Approximate values: calculated results with some random noise added.

For a system consisting of interfacial Mg occupying Ga or In lattice sites in the In0.5Ga0.5P/GaAs(001) heterostructure (0.78×10¹⁴ per cm²), the approximate DFT (r2SCAN) interfacial segregation energy relative to bulk GaAs is -0.13 eV.
We consider interfacial Al occupying Ga or In lattice sites in the In0.25Ga0.75N/GaN(0001) heterostructure (2.85×10¹⁴ per cm²), for which the approximate hybrid DFT (HSE06) interfacial segregation energy relative to bulk In0.25Ga0.75N is -0.1 eV.
The approximate DFT (r2SCAN) result for the interfacial segregation energy relative to bulk GaAs of F as an interstitial at the interface of Al0.25Ga0.75As on GaAs(001) (0.78×10¹⁴ per cm²) is -0.57 eV.
The approximate DFT (r2SCAN) functional places the interfacial segregation energy relative to bulk Si0.5Ge0.5 for Te substituting for Ge or Si at the interface between Si0.5Ge0.5 and the Ge(001) substrate (0.78×10¹⁴ per cm²) (remark: the alloy is an ordered stand-in) at about 0.0 eV.
Within the approximate hybrid DFT (HSE06) approximation, the interfacial segregation energy relative to bulk Si0.5Ge0.5 for P_Ge or P_Si at the Si0.5Ge0.5/Si(001) interface (1.69×10¹⁴ per cm²) (remark: the alloy is an ordered stand-in) takes the value -0.07 eV.
For a system consisting of the Al0.5Ga0.5As/GaAs(001) heterostructure with an interfacial As atom replaced by Se (1.56×10¹⁴ per cm²), the approximate DFT (r2SCAN) interfacial segregation energy relative to bulk GaAs is about -0.02 eV.
What does approximate hybrid DFT (HSE06) give for the interfacial segregation energy relative to bulk Si0.75Ge0.25 of Ga_Ge or Ga_Si at the Si0.75Ge0.25/Si(110) interface (1.19×10¹⁴ per cm²) (remark: the alloy is an ordered stand-in)? -0.06 eV.
When F in an interfacial interstitial site of the Ge-on-Si(001) heterostructure (0.84×10¹⁴ per cm²) is treated with approximate DFT (r2SCAN), the interfacial segregation energy (Ge bulk reference) is 0.0 eV.
The interfacial segregation energy (Si bulk reference) obtained with approximate DFT (r2SCAN) for B_Ge or B_Si at the Si0.5Ge0.5/Si(110) interface (1.19×10¹⁴ per cm²) (remark: the alloy is an ordered stand-in) is -0.25 eV.
If you need the interfacial segregation energy relative to bulk Si0.5Ge0.5 for Cl as an interstitial at the interface of Si0.5Ge0.5 on Si(110) (1.19×10¹⁴ per cm²) (remark: the alloy is an ordered stand-in), approximate hybrid DFT (HSE06) gives 0.06 eV.
Estimated interfacial segregation energy relative to bulk In0.5Ga0.5As for Cd replacing Al, Ga or In at the interface of In0.5Al0.5As grown on (001) In0.5Ga0.5As (1.44×10¹⁴ per cm²) (approximate DFT (r2SCAN)): about 0.0 eV.
For the interfacial segregation energy relative to bulk InP for interfacial C occupying As or P lattice sites in the In0.5Al0.5As/InP(001) heterostructure (0.72×10¹⁴ per cm²), the approximate DFT (r2SCAN) value is about -0.3 eV.
For Mg in place of Al or Ga at the interface of Al0.25Ga0.75N on GaN(0001) (2.85×10¹⁴ per cm²), approximate DFT (r2SCAN) gives the interfacial segregation energy relative to bulk GaN as 0.03 eV.
Property: interfacial segregation energy relative to bulk GaAs; system: Si in place of Al or Ga at the interface of Al0.5Ga0.5As on GaAs(001) (0.78×10¹⁴ per cm²); approximate DFT (r2SCAN) value: 0.0 eV.
The interfacial segregation energy (Si bulk reference) obtained with approximate hybrid DFT (HSE06) for C_Ge or C_Si at the Si0.75Ge0.25/Si(001) interface (1.69×10¹⁴ per cm²) (remark: the alloy is an ordered stand-in) is about -0.05 eV.
The approximate DFT (r2SCAN) functional places the interfacial segregation energy (Ge bulk reference) for Pb in place of Ge or Si at the interface of Ge on Si(110) (1.59×10¹⁴ per cm²) at 0.01 eV.
Using approximate DFT (r2SCAN), we find that the interfacial segregation energy relative to bulk GaAs for interfacial Sn occupying Al or Ga lattice sites in the Al0.5Ga0.5As/GaAs(001) heterostructure (1.56×10¹⁴ per cm²) is about -0.04 eV.
The short answer is that the approximate hybrid DFT (HSE06) interfacial segregation energy relative to bulk Si0.75Ge0.25 for In in place of Ge or Si at the interface of Si0.75Ge0.25 on Si(110) (1.19×10¹⁴ per cm²) (remark: the alloy is an ordered stand-in) is about 0.07 eV.
